LaMg2O2(PO4) (Cmcm) / ML-DFT-r2SCAN / effective mass of electrons 0.56 m₀
aluminum magnesium lanthanum silicon oxide glass (Al0.59Mg0.18La0.17Si0.06O1.44) / an ML model of a learned potential / mass per unit volume 3.64 g/cm3